Estimated by a model fitted to DFT

ML-HSE06 predicts that interstitial Be paired with interstitial H in low quartz (SiO₂) (remark: shallow levels aren't counted) has a (+1/+3) charge transition level above the VBM of 2.16 eV.